Surrogate-model predictions

With ML-estimated r2SCAN+rVV10, we obtain for trigonal SnSe$_2$ (0001) covered by trigonal MgBe$_2$N$_2$ (0001) a W$_{sep}$ of 0.3 J m-2.
Calculations on Fm-3m Rh2P(110) on Pnma SrIn2O4(001) with ML-estimated r2SCAN+rVV10 (remark: this method failed a lab check: work of separation) yield a W$_{sep}$ of 1.4 J m-2.
Calculations on Fm-3m Ni(100) on Fm-3m ErSb(100) with ML-estimated r2SCAN+rVV10 yield a W$_{sep}$ of 2.6 J m-2.
Calculations on CrB-type TaB (001) covered by cubic TmAu (111) with ML-estimated r2SCAN+rVV10 yield a W$_{sep}$ of 3.2 J m-2.
Calculations on cubic KCl (100) covered by cubic LaP (100) with ML-estimated r2SCAN+rVV10 yield a W$_{sep}$ of 0.6 J m-2.
With ML-estimated r2SCAN+rVV10, we obtain for Fm-3m Pt(100) on Pnma Pt3Ge2(100) a W$_{sep}$ of 3.7 J m-2.
With ML-estimated r2SCAN+rVV10, we obtain for tetragonal BiOCl (001) covered by orthorhombic Bi$_2$TeO$_6$ (110) a W$_{sep}$ of 0.4 J m-2.
With ML-estimated r2SCAN+rVV10, we obtain for P213 PdGa(100) on P63/mmc V2GaC(0001) a W$_{sep}$ of 3.8 J m-2.
With ML-estimated r2SCAN+rVV10, we obtain for orthorhombic LiC (011) covered by cubic RbCl (100) a W$_{sep}$ of 0.3 J m-2.
With ML-estimated r2SCAN+rVV10, we obtain for orthorhombic NiSi (111) covered by cubic Fe (100) a W$_{sep}$ of 4.4 J m-2.
Calculations on triclinic Nb$_2$Se$_9$ (010) covered by monoclinic V$_2$Se$_9$ (110) with ML-estimated r2SCAN+rVV10 yield a W$_{sep}$ of 0.9 J m-2.
Calculations on Pnma ThS2(100) on Fm-3m SrF2(110) with ML-estimated r2SCAN+rVV10 yield a W$_{sep}$ of 0.3 J m-2.
Calculations on trigonal Ag$_2$F (10$\bar{1}$0) covered by cubic ScS (100) with ML-estimated r2SCAN+rVV10 yield a W$_{sep}$ of 2 J m-2.
With ML-estimated r2SCAN+rVV10, we obtain for hexagonal La$_{10}$Si$_8$O$_3$ (10$\bar{1}$0) covered by bcc Mo (110) a W$_{sep}$ of 3 J m-2.
With ML-estimated r2SCAN+rVV10, we obtain for cubic SrTiO$_3$ (110) covered by bcc Ta (110) (remark: this method failed a lab check: work of separation) a W$_{sep}$ of 2.2 J m-2.
With ML-estimated r2SCAN+rVV10, we obtain for rhombohedral KLaTe$_2$ (0001) covered by rhombohedral CaGa$_2$As$_2$ (11$\bar{2}$0) a W$_{sep}$ of 0.4 J m-2.
Calculations on Fm-3m ZrB12(100) on Pnna GeAsSe(001) with ML-estimated r2SCAN+rVV10 (remark: this method failed a lab check: work of separation) yield a W$_{sep}$ of 0.9 J m-2.
Calculations on rhombohedral Y$_2$C (0001) covered by fcc Th (111) with ML-estimated r2SCAN+rVV10 yield a W$_{sep}$ of 1.9 J m-2.
Calculations on orthorhombic Cu$_2$GeTe$_3$ (010) covered by cubic TiN (100) with ML-estimated r2SCAN+rVV10 yield a W$_{sep}$ of 0.7 J m-2.
With ML-estimated r2SCAN+rVV10, we obtain for P4/mmm Ba2Nb5O9(001) on P4/mmm MnPt(001) a W$_{sep}$ of 2.6 J m-2.
With ML-estimated r2SCAN+rVV10, we obtain for hexagonal Ru (0001) covered by hexagonal ZrB$_2$ (10$\bar{1}$1) a W$_{sep}$ of 4.8 J m-2.
Calculations on tetragonal CdSnP$_2$ (110) covered by cubic Ta$_3$Al$_2$C (110) with ML-estimated r2SCAN+rVV10 (remark: this method failed a lab check: work of separation) yield a W$_{sep}$ of 2.7 J m-2.
With ML-estimated r2SCAN+rVV10, we obtain for rhombohedral AlF$_3$ (10$\bar{1}$4) covered by cubic V$_3$Ge (110) (remark: this method failed a lab check: work of separation) a W$_{sep}$ of 1.1 J m-2.
With ML-estimated r2SCAN+rVV10, we obtain for Fm-3m VH2(111) on P4/nmm HfSiS(001) a W$_{sep}$ of 0.7 J m-2.
With ML-estimated r2SCAN+rVV10, we obtain for hexagonal InGaO$_3$ (0001) covered by tetragonal AgGaS$_2$ (103) a W$_{sep}$ of 1.3 J m-2.
Calculations on cubic TmMg (110) covered by tetragonal Zr$_2$Ni (110) with ML-estimated r2SCAN+rVV10 yield a W$_{sep}$ of 2.8 J m-2.
With ML-estimated r2SCAN+rVV10, we obtain for La (001)/diamond-structured C (111) (remark: this method failed its lab check) a W$_{sep}$ of 1.7 J m-2.
Calculations on Pm-3m AuZn(110) on P63mc CdS(10-10) with ML-estimated r2SCAN+rVV10 (remark: this method failed a lab check: work of separation) yield a W$_{sep}$ of 0.9 J m-2.
Calculations on tetragonal CuAlS$_2$ (101) covered by rhombohedral MoB$_2$ (01$\bar{1}$2) with ML-estimated r2SCAN+rVV10 (remark: this method failed a lab check: work of separation) yield a W$_{sep}$ of 1.6 J m-2.
Calculations on orthorhombic Hf$_3$AlN (001) covered by cubic NbC (100) with ML-estimated r2SCAN+rVV10 yield a W$_{sep}$ of 3.1 J m-2.
Calculations on P213 PdGa(100) on Fm-3m ZrN(100) with ML-estimated r2SCAN+rVV10 yield a W$_{sep}$ of 2 J m-2.
With ML-estimated r2SCAN+rVV10, we obtain for cubic SiC$_2$N$_4$ (100) covered by cubic InSb (100) a W$_{sep}$ of 1.5 J m-2.